Compound, Space group, Functional, Intrinsic resistivity at 300 K [μΩ-cm]
SmNiSi3, I4mm, ML-PBEsol+SOC, 18.5
Ca1 Se6, P6/mmm, ML-r2SCAN, 50
Sr2Mg3Sn3, P4mm, ML-PBEsol+SOC, 56
BaIrSn2, Cmcm, ML-PBEsol+SOC, 38.1
Cu1 Hf1 Sn1, P63mc, ML-r2SCAN, 31.7
Au3 Hf5 Y2, Ibam, ML-r2SCAN, 123
B6 Nb1 Ta2, P21, ML-PBEsol, 10.4
Ti3V2S, Immm, ML-PBEsol, 111
Au2 Cu1 Ga1 Mg1 Pd1 Y1, Cmmm, ML-PBEsol, 15.7
Be36 Nb3 Rh9 Sc4 Y2, Pmmn, ML-r2SCAN, 38.3
C1 Hf2 In1 Zr1, P4/mmm, ML-r2SCAN, 40.1
B3 K2 Na3, P-3m1, ML-r2SCAN, 9.9